Approximate values from a learned model (not first-principles results):

LaZnPO (P4/nmm), Se on P's site / ML-hybrid DFT (HSE06) (remark: further charges may be stable) / (1+/0) charge transition level above the VBM 1.44 eV
Nd3TmGaBiO9 (P-6m2), (10-11) surface, from the bulk band edges / ML-DFT (r2SCAN) (remark: 4f levels left out) / VBM depth below vacuum 4.85 eV
W, dilute-limit Al incorporation / ML-DFT (r2SCAN) / solution enthalpy referenced to the pure solute element 0.02 eV
non-crystalline Si0.5La0.27Ta0.23O1.344N0.424 / ML-hybrid DFT (HSE06) (remark: a learned potential made the glass) / estimated Eg (with band tails) 4.01 eV
Y5Si3 on N-terminated diamond(110) / ML-r²SCAN with HSE06 band edges (remark: this method failed a lab check) / n-type barrier height 2.58 eV
Na2CdTiSe4 (Cm) / ML-r²SCAN+rVV10 / shear modulus G 8.5 GPa
Ca6SeS5 (C2/m) / ML-DFT (r2SCAN) / shear modulus G 42.2 GPa
interface of Si0.03125Ge0.875Sn0.09375 with Ge0.09375Si0.90625, coherently strained to (001)-oriented Si / ML-HSE06+SOC (remark: this method failed a lab check) / valence band step from Si0.90625Ge0.09375 to Si0.03125Ge0.875Sn0.09375 1.13 eV
Ta3W (Immm) / ML-DFT (r2SCAN) / formation energy -0.04 eV per atom
amorphous As14Se34Ta52 / ML-r²SCAN with HSE06's shift (remark: a learned potential made the glass; this method failed a lab check) / estimated optical band gap Eg from the Tauc plot 2.33 eV
lanthanum chromite (100)/magnesium scandium sulfide (100) interface / ML-r²SCAN+rVV10 with HSE06 band edges / valence band step from MgSc2S4 to LaCrO3 -0.66 eV
Gd3Si5 on ZnS(001) / ML-r²SCAN with HSE06 band edges (remark: this method failed a lab check; 4f levels left out) / n-type barrier height 0.98 eV
NdHBr2 (P6_3/mmc) / ML-hybrid DFT (HSE06) / high-frequency dielectric constant 4.09
Ti3VRh (P2_1/m), (10-3) surface / ML-DFT (r2SCAN) / work function Φ 4.24 eV
Cmc21 Rb2Se3(010) on Fd-3m LaMg2(100) / ML-r²SCAN+rVV10 (remark: this method failed a lab check) / interfacial work of separation 1.78 J/m²
NaZrPSe4 (P63) / ML-DFT (r2SCAN) / r2SCAN high-frequency relative permittivity 6.90
AlAs (P6_3mc), (11-20) surface, from the bulk band edges / ML-r²SCAN+rVV10 / VBM depth below vacuum 5.55 eV
Ca5Mg4V6O24 (I4122) / ML-r²SCAN+U (remark: without LO-TO splitting) / highest phonon wavenumber at q = 0 (without LO–TO splitting) 935 cm^-1
non-crystalline Ga40Ge10Te50 / ML-r²SCAN+D3 (remark: a learned potential made the glass) / estimated electronic gap not counting tail states 1.35 eV
Cr(BF4)F (C2/c) / ML-r²SCAN+U / bulk modulus K 16.0 GPa
crystalline BeCr/amorphous alumina stack, with 7 interfacial O atoms per nm² / ML-DFT (r2SCAN) (remark: a learned potential made the glass; this method failed a lab check) / effective gate work function φm,eff 4.59 eV
Zr7Si12Sb2 (R-3m), (01-12) surface / an ML model of the study of adsorption in HSE06+D4 (starting from r²SCAN's structures) / OH adsorption energy (HSE06+D4) -1.65 eV
tungsten diselenide (0001)/niobium arsenide (103) / ML-r²SCAN+rVV10 (remark: this method failed a lab check) / interfacial work of separation 0.38 J/m²
La(OH)2Cl (P2_1/m) / ML-hybrid DFT (HSE06) / high-frequency dielectric constant 3.22